1. amorphous Zn63Al37 oxide: ML-r2SCAN+rVV10 (remark: a learned potential made the glass) energy of formation from the elements -2.24 eV per atom
2. melt-quenched amorphous As₃₃S₅₈Se₉: ML-r2SCAN+rVV10 (remark: a learned potential made the glass) energy of formation from the elements -0.03 eV per atom